Estimates for ideal, clean interfaces

[ML-predicted r2SCAN+rVV10] Pm-3m SrTiO3(100) on Pa-3 SrN2O6(100): separation work = 0.61 J m-2
[ML-predicted r2SCAN+rVV10] I4/mmm TiAl3(101) on P63/mmc GaS(0001) (remark: this method failed a lab check: work of separation): separation work = 0.6 J m-2
[ML-predicted r2SCAN+rVV10] orthorhombic Pd7Se4(110)/monoclinic LaNbO4(110) junction (remark: this method failed a lab check: work of separation): separation work = 1.15 J m-2
[ML-predicted r2SCAN+rVV10] tetragonal Fe2B(001)/monoclinic SnNb2O6(11-1) junction (remark: this method failed a lab check: work of separation): separation work = 1.3 J m-2
[ML-predicted r2SCAN+rVV10] Pm-3m LiTl(110) on C2/m Nb2Se(001): separation work = 1.02 J m-2
[ML-predicted r2SCAN+rVV10] cubic Ti3InN(100)/cubic GeTe(111) junction (remark: this method failed a lab check: work of separation): separation work = 2.13 J m-2
[ML-predicted r2SCAN+rVV10] P6/mmm NdGa2(0001) on Fd-3m LaRu2(111): separation work = 2.92 J m-2
[ML-predicted r2SCAN+rVV10] P6/mmm NbAu2(11-20) on P4/nmm LaOF(001) (remark: this method failed a lab check: work of separation): separation work = 1.29 J m-2